Output of a DFT surrogate for possibly hypothetical materials (not first-principles results):

We ran ML-HSE06 on a substitutional S impurity at the N site in YN (yttrium mononitride) in Fm$\bar{3}$m, #225 (remark: further charges may be stable) and found that its ε(1+/0) − E$_v$ is 1.05 eV. We ran ML-HSE06 on a substitutional vanadium impurity at the Y site in Ca$_4$Y$_2$GeSe$_5$ in C2/m, #12 (remark: further charges may be stable) and found that its ε(1+/0) − E$_v$ is 0.01 eV. We ran ML-DD-RSH-CAM on O vacancy in BeCdCa2O4 in I-4 (remark: further charges may be stable) and found that its ε(1+/0) − E$_v$ is 3.73 eV. When a substitutional Al impurity at the Cd site in CdGaSbSe in R3m, #160 is calculated with ML-HSE06 (remark: further charges may be stable), the ε(1+/0) − E$_v$ is 0.98 eV.